Na₂BeF₄ in Cmcm, orthorhombic
functional: ML-HSE06, on the structure from r2SCAN
high-frequency dielectric constant (HSE06): 1.86

Ga₂Al₄O₈(O₂) in Pnnm, orthorhombic
functional: ML-r2SCAN and r2SCAN+rVV10
high-frequency relative permittivity: 2.85

Rb₂MgHfO₄ in I4̄, tetragonal
functional: ML-PBE0
high-frequency relative permittivity: 2.66

Al2Te2O9 in Fdd2
functional: ML-HSE06
high-frequency relative permittivity: 3.36